NbCrSi [Pnma, no. 62]; ML-DFT (r2SCAN); (ρλ)_max (worst transport axis): 69 ×10⁻¹⁶ Ω m²
Ta2Nb5W [I4/mmm, no. 139]; ML-DFT (r2SCAN); (ρλ)_max (worst transport axis): 6 ×10⁻¹⁶ Ω m²
Ba3Au3Al [C2/m, no. 12]; ML-DFT (r2SCAN); (ρλ)_max (worst transport axis): 50 ×10⁻¹⁶ Ω m²
Co4InSnSi2 [I4/mmm, no. 139]; ML-DFT (r2SCAN); (ρλ)_max (worst transport axis): 23 ×10⁻¹⁶ Ω m²
Zr6CoLi2 [Amm2]; ML-DFT (r2SCAN); (ρλ)_max (worst transport axis): 34 ×10⁻¹⁶ Ω m²
Rh5Zn4Ge [P4/mmm, no. 123]; ML-DFT (r2SCAN); (ρλ)_max (worst transport axis): 20 ×10⁻¹⁶ Ω m²
Zr2P7 [C2/m, no. 12]; ML-DFT (r2SCAN); (ρλ)_max (worst transport axis): 67 ×10⁻¹⁶ Ω m²
Au8Sn [I4/mmm]; ML-DFT (r2SCAN); (ρλ)_max (worst transport axis): 12 ×10⁻¹⁶ Ω m²
YSr5Ga6 [P-62m, no. 189]; ML-DFT (r2SCAN); (ρλ)_max (worst transport axis): 46 ×10⁻¹⁶ Ω m²
ThBC [P63/mmc]; ML-DFT (r2SCAN); (ρλ)_max (worst transport axis): 22 ×10⁻¹⁶ Ω m²
ErTa2Ru2 [Cmcm, no. 63]; ML-DFT (r2SCAN); (ρλ)_max (worst transport axis): 40 ×10⁻¹⁶ Ω m²
MAX-phase Zr2GaC; ML-DFT (r2SCAN); (ρλ)_max (worst transport axis): 61 ×10⁻¹⁶ Ω m²
Si3NiSn3GePd6 [Pnma, no. 62]; ML-DFT (r2SCAN); (ρλ)_max (worst transport axis): 24 ×10⁻¹⁶ Ω m²
Cr2Pt3 [R-3m, no. 166]; ML-DFT (r2SCAN); (ρλ)_max (worst transport axis): 29 ×10⁻¹⁶ Ω m²
CaLaPdCu [Amm2, no. 38]; ML-DFT (r2SCAN); (ρλ)_max (worst transport axis): 22 ×10⁻¹⁶ Ω m²
In3Sn2 [Immm, no. 71]; ML-DFT (r2SCAN); (ρλ)_max (worst transport axis): 9 ×10⁻¹⁶ Ω m²